Neural-network predictions for real and hypothetical materials (not calculations):

trigonal In8Zr3Y [P3m1, No. 156] by ML-r2SCAN => 450 nm reflectance 53 %
Sc4Pd2CuIn [R-3m] by ML-r2SCAN => product of resistivity and electron mean free path along the most favourable axis 13 ×10⁻¹⁶ Ω m²
monoclinic Mn5MgBr12 [C2/m, No. 12] by ML-r²SCAN+U+rVV10 => spin-orbit-corrected formation energy per atom -1.3 eV per atom
triclinic AlNi5Ti6 [P-1, No. 2] by ML-r2SCAN => Pugh's ratio B/G 3.3
orthorhombic InErN [Cmcm, No. 63] by ML-r2SCAN => Poisson's ratio ν 0.26
monoclinic TlSm6AcGe5O21 [P2_1/c, No. 14] by ML-r2SCAN (remark: 4f levels left out) => estimated lowest direct bandgap including spin-orbit interaction 4.0 eV
monoclinic Rb2ZnBr4 (rubidium tetrabromozincate) [P2_1/c, No. 14] by ML-HSE06 => birefringence δ 0.02
tetragonal W4Sn4Mg3BaO24 [P4_2nm, No. 102] by ML-r²SCAN shifted to the HSE06 gap => long-wavelength refractive-index anisotropy 0.05
trigonal Pd2La2GeP [P3m1, No. 156] by ML-r2SCAN => elastic stiffness constant C13 64 GPa
orthorhombic HgRbSBr [Pmma, No. 51] by ML-r²SCAN+SOC => CB spin splitting 0 meV
tetragonal AlGaBaS4 [P4/nbm, No. 125] by ML-r²SCAN+rVV10 and r²SCAN => electron Fröhlich coupling constant 1.4
HgCdTe2(001) (P-4m2) [zincblende (100)]/Cu3TaS4(100) (P-43m) stack by ML-r²SCAN+rVV10 with HSE06 band edges => electron barrier from Cu3TaS4 into HgCdTe2 -1.6 eV